Estimated by a model fitted to DFT

According to surrogate HSE06, Ge on Zr's site next to Mo on Zr's site in monoclinic ZrO2 (P21/c) (remark: shallow levels aren't counted) has a (3+/2+) triple donor level above the valence band of 0.15 eV.